crystal; space group; method; result
FeCo4Hf3; P4/mmm; ML-r2SCAN; abs((N_↑ − N_↓)/(N_↑ + N_↓)) at E_F 59 %
Cu5Zn4Al; P4/mmm; ML-r2SCAN; position of the reflectivity dip 552 nm
FePd4Ge3; P4/mmm; ML-r2SCAN; density of states at the Fermi level 0.43 per eV per atom
La3Mg9Ag2; Immm; ML-r2SCAN; mean imaginary part of the interband dielectric function from 800 to 2500 nm 46